These calculated values have been blurred a little, so none is exact.

If approximate r²SCAN with HSE06 band edges is used for a Be<sub>2</sub>Fe contact to GaN(0001) (remark: this method failed its lab check), the resulting electron Schottky barrier is about 0.25 eV.
System: an AuCu<sub>3</sub> contact to 6H-SiC(000-1) (remark: this method failed its lab check); functional: approximate r²SCAN with HSE06 band edges; electron Schottky barrier: 1.10 eV.
According to approximate r²SCAN+rVV10 with HSE06 band edges, the electron Schottky barrier for a MgAu(110) contact on Y<sub>2</sub>GeO<sub>5</sub>(20-1) (remark: this method failed a lab check: a barrier's change between two metals on one substrate) equals about 2.13 eV.
With exchange and correlation described by approximate r²SCAN with HSE06 band edges, the electron Schottky barrier for a NbB contact to In<sub>2</sub>AsP(001) (remark: this method failed its lab check) is 0.4 eV.
If you need the electron Schottky barrier for rutile-type TiO<sub>2</sub>(110) covered by Pd(001), approximate r²SCAN+rVV10 with HSE06 band edges gives about 0.5 eV.
Within approximate r²SCAN+rVV10 with HSE06 band edges, the electron Schottky barrier for monolayer h-BN on Pt(100) comes to 3.89 eV.
